# Estimates from a network trained on simulations for possibly hypothetical materials

At the ML-vdW-DF-cx level, intermetallic Ni$_2$Pt$_4$Cu$_5$ (No. 10) shows a ΔH$_f$ of -0.1 eV/atom. At the ML-r²SCAN+rVV10 level, Cd5TeSe4 (I-4m2) shows a ΔH$_f$ of -0.7 eV/atom.